# Approximate values from a learned model for possibly hypothetical materials (not first-principles results)

CdI2(100) surface (P2_1/c, No. 14), from the bulk band edges by ML-r²SCAN+rVV10 → IP 6.51 eV
Ba2BiMnO6(100) surface (P-1, No. 2), from the bulk band edges by ML-DFT-r2SCAN → IP 4.23 eV
NaGe2As3(110) surface (Cc, No. 9), from the bulk band edges by ML-DFT-HSE06 → IP 4.38 eV
Ca2Sn2AsP3(001) surface (C2, No. 5), from the bulk band edges by ML-r²SCAN+rVV10 → IP 4.24 eV
KAuO2(010) surface (Cmcm, No. 63), from the bulk band edges by ML-DFT-r2SCAN → IP 3.62 eV
PbPoO3(001) surface (P2_1/c, No. 14), from the bulk band edges by ML-DFT-r2SCAN → IP 5.22 eV
Li4O(OH)2(101) surface (I4/mmm, No. 139), from the bulk band edges by ML-DFT-r2SCAN → IP 4.67 eV
V2InGaTeSO10(0001) surface (P6_3/m, No. 176), from the bulk band edges by ML-DFT-r2SCAN → IP 7.57 eV
BeGeN2(110) surface (Pna2_1, No. 33), from the bulk band edges by ML-DFT-HSE06 → IP 7.04 eV
SrFe4O7 (P63/m), (0001) surface, from the bulk band edges by ML-DFT-r2SCAN → IP 3.91 eV
Gd2MgMnO6(110) surface (C2/m, No. 12), from the bulk band edges by ML-DFT-HSE06 → IP 5.28 eV
Ba(BH4)2(001) surface (Fddd, No. 70), from the bulk band edges by ML-DFT-HSE06 → IP 8.14 eV
CuGaO2(01-18) surface (R-3m, No. 166), from the bulk band edges by ML-DFT-r2SCAN → IP 4.88 eV
Na3AlP2(010) surface (Ibam, No. 72), from the bulk band edges by ML-DFT-HSE06 → IP 2.97 eV
Ba2ScSbO6(20-21) surface (P3_2, No. 145), from the bulk band edges by ML-DFT-r2SCAN → IP 5.29 eV
Fr4B9Se9(110) surface (P-1, No. 2), from the bulk band edges by ML-DFT-r2SCAN → IP 4.57 eV
La2MgMo3PdO15 (Cm), (110) surface, from the bulk band edges by ML-DFT-HSE06 → IP 8.33 eV
Ba2InPuO6(101) surface (P-1, No. 2), from the bulk band edges by ML-DFT-HSE06 → IP 5.00 eV
BTaO4 (Cmc21), (110) surface, from the bulk band edges by ML-DFT-r2SCAN → IP 7.72 eV
Gd2W4O15(100) surface (P2_1/c, No. 14), from the bulk band edges by ML-r²SCAN+U → IP 8.79 eV
SrIn3O(AsO4)3(010) surface (P2_1/m, No. 11), from the bulk band edges by ML-r²SCAN+U → IP 7.76 eV
KRb3Cr2F10 (Pnnm), (102) surface, from the bulk band edges by ML-DFT-HSE06 → IP 6.65 eV
C8H10Cl2MnBr4O2 (C2/c), (110) surface, from the bulk band edges by ML-DFT-HSE06 → IP 6.56 eV
RaY2NiO5(010) surface (Immm, No. 71), from the bulk band edges by ML-DFT-HSE06 → IP 6.10 eV